1. Y3MnGaS7 (space group P63), (10-10) surface: ML-r²SCAN isotropic part of the surface stress tensor (positive for tension) 0.49 N/m
2. Y3AlNbS7 (11-20) (space group P6_3, no. 173): ML-r²SCAN isotropic part of the surface stress tensor (positive for tension) 0.28 N/m
3. NbScSb (space group P4/nmm), (001) surface: ML-r²SCAN+rVV10 isotropic part of the surface stress tensor (positive for tension) -0.13 N/m
4. Y2SiN3 (010) (space group Cmce, no. 64): ML-r²SCAN isotropic part of the surface stress tensor (positive for tension) 1.94 N/m
5. La2V7CdO15 (space group C2), (30-1) surface: ML-r²SCAN+U isotropic part of the surface stress tensor (positive for tension) 0.48 N/m
6. BaNi2Ge2 (001) (space group Cmcm, no. 63): ML-r²SCAN isotropic part of the surface stress tensor (positive for tension) 0.44 N/m
7. NbGa2Al2 (112) (space group I4/mmm, no. 139): ML-r²SCAN isotropic part of the surface stress tensor (positive for tension) 2.32 N/m
8. AgTbS2 (0001) (space group R-3m, no. 166): ML-r²SCAN+rVV10 isotropic part of the surface stress tensor (positive for tension) -0.48 N/m
9. MnNiGe (001) (space group Pnma, no. 62): ML-r²SCAN isotropic part of the surface stress tensor (positive for tension) 1.23 N/m
10. Si2Ge3Te2Pt5S3 (010) (space group Pca2_1, no. 29): ML-r²SCAN isotropic part of the surface stress tensor (positive for tension) 0.41 N/m
11. ZrGa (110) (space group Cmcm, no. 63): ML-r²SCAN isotropic part of the surface stress tensor (positive for tension) 1.15 N/m
12. SrZn2F6 (space group P-31m), (10-11) surface: ML-r²SCAN isotropic part of the surface stress tensor (positive for tension) 0.58 N/m
13. WMo2 (01-13) (space group P-3m1, no. 164): ML-r²SCAN isotropic part of the surface stress tensor (positive for tension) 3.17 N/m
14. Cd3GeAs4P2 (space group I-42d), (001) surface: ML-r²SCAN+rVV10 isotropic part of the surface stress tensor (positive for tension) 0.54 N/m
15. Cu2NiGe (010) (space group Fmmm, no. 69): ML-r²SCAN isotropic part of the surface stress tensor (positive for tension) 2.66 N/m
16. pseudobrookite Ga2TiO5 (001): ML-r²SCAN+U isotropic part of the surface stress tensor (positive for tension) 0.95 N/m